Values estimated by a neural network (not calculations)

## K2TeI6 (P21/c), Ba on K's site
ML-r²SCAN+rVV10 with HSE06 band edges results
remark: further charges may be stable
transition level ε(+1/0) measured from the VBM: 1.5 eV

## TeO3 (P21/c), interstitial Te
ML-r²SCAN with HSE06 band edges results
remark: further charges may be stable
transition level ε(+1/0) measured from the VBM: 2.9 eV

## Li2Te (Fm-3m), Te vacancy
ML-r²SCAN with HSE06 band edges results
remark: further charges may be stable
transition level ε(+1/0) measured from the VBM: 2.0 eV

## orthorhombic NiAl₂O₄ (Imma), Oᵢ
ML-DFT-HSE06 results
remark: further charges may be stable
transition level ε(+1/0) measured from the VBM: 0.6 eV

## triclinic CeNpTl₄Ag₄S₈ (P1), Sr_Np
ML-r²SCAN+rVV10 with HSE06 band edges results
remark: further charges may be stable
transition level ε(+1/0) measured from the VBM: 0.2 eV

## monoclinic Ba₅SrO₆ (C2/m), F_O
ML-DFT-HSE06 results
remark: further charges may be stable
transition level ε(+1/0) measured from the VBM: 3.5 eV

## tetragonal Zn₂Si₃Hg₄Te₄S₈ (I4/m), Zn_Si
ML-DD-RSH-CAM results
remark: further charges may be stable
transition level ε(+1/0) measured from the VBM: 0.5 eV

## monoclinic KS₂O₃ (Cc), C_O
ML-DFT-HSE06 results
remark: further charges may be stable
transition level ε(+1/0) measured from the VBM: 1.9 eV

## SrTaSbO6 (P-31c), Ho on Sr's site
ML-DFT-HSE06 results
remark: further charges may be stable; 4f levels left out
transition level ε(+1/0) measured from the VBM: 4.4 eV

## RhF3 (R-3c), interstitial H
ML-r²SCAN with HSE06 band edges results
remark: further charges may be stable
transition level ε(+1/0) measured from the VBM: 2.2 eV

## rhombohedral Ca₂Pt₃O₈ (R3̄m), Cl_O
ML-DD-RSH-CAM results
remark: further charges may be stable
transition level ε(+1/0) measured from the VBM: 1.9 eV

## cubic CGe (F4̄3m), Vac_C
ML-r²SCAN with HSE06 band edges results
remark: further charges may be stable
transition level ε(+1/0) measured from the VBM: 1.1 eV